Approximate values: calculated results with some random noise added.

Evaluating the migration barrier in all three dimensions for Ga migration by the vacancy mechanism in CaF2 (Fm-3m, fluorite-type, on Ca's site, paired with a vacancy of Ca, charge -1) with approximate DFT-r2SCAN gives 1.87 eV.
As for dititanium oxide (0001) on a scandium trialuminide (111) substrate, the interface separation energy with approximate r2SCAN+rVV10 comes out at about 4.35 J/m^2.
Our approximate DFT-HSE06 estimate of the charge-state transition level (2-/0) under the CBM for a gallium–hydrogen defect pair (Ga(Si)–H(i)) in quartz (silicon dioxide) (P3221) is about 0.97 eV.
For Si on Ga's site next to a vacancy of N in wurtzite GaN (P63mc) (remark: Si_Ga–v_N(+4) may not be converged), approximate DFT-r2SCAN gives the ΔE relative to the closest pair (lowest found, q = +4, d = 3.74 Å) as -0.64 eV.
The approximate DFT-r2SCAN per-defect segregation energy for the Ir Σ5(210) grain boundary with Si at interstitial site 1 is -1.30 eV.
With approximate PBE0, the charge-state transition level (2+/3+) referenced to the VBM for a nitrogen–nitrogen defect pair (N(O)–N(O)) in monoclinic zirconium dioxide is about 2.7 eV.
